# Estimates from a network trained on simulations for real and hypothetical materials (not first-principles results)

With ML-r2SCAN+rVV10, we obtain for Sr3Ag2As4 [C2/m] a predicted E_gap of 0.00 eV.
Calculations on orthorhombic Ni2Pd4PtRh [Pmm2] with ML-DFT (r2SCAN) yield a predicted E_gap of 0.00 eV.
With ML-r2SCANh, we obtain for cubic ordered Cd6Sn1.5Ge0.5RuS10 [I-43m] a predicted E_gap of 1.34 eV.
Calculations on orthorhombic SnTa2O7 [C2221] with ML-r2SCAN+rVV10 yield a predicted E_gap of 3.19 eV.
Calculations on monoclinic SnNTe [Cm] with ML-r2SCAN+rVV10 yield a predicted E_gap of 0.72 eV.
With ML-DFT (r2SCAN), we obtain for cubic RaAu [Pm-3m] a predicted E_gap of 0.00 eV.
With ML-DFT (r2SCAN), we obtain for orthorhombic SiSn2O6 [Cmmm] a predicted E_gap of 2.09 eV.
With ML-r2SCAN+rVV10, we obtain for monoclinic CsNp3O2N4 [C2/c] a predicted E_gap of 0.15 eV.